ML-r2SCAN with HSE06 band edges gives interstitial Zn (Zn_i) in Na2MgSi5O12 (P2/c, #13) (in the growth that favours it most) (remark: further charges may be stable) a formation energy (EF = Eg/2) of 2.41 eV.